Machine-learning estimates, not calculations

According to estimated r2SCAN+rVV10, P63/mmc La(0001) on Pm-3m CoGa(110) has a work of separation of 2.8 J/m2.
According to estimated r2SCAN+rVV10, Pnma NiGe(101) on Pnma NiSi(001) has a work of separation of 3.25 J/m2.
According to estimated r2SCAN+rVV10, a film of ZnWO4(110) on K2Te(111) has a work of separation of 0.5 J/m2.
At the estimated r2SCAN+rVV10 level, P6/mmm MgB2(10-11) on R-3m Y2C(0001) shows a work of separation of 2.46 J/m2.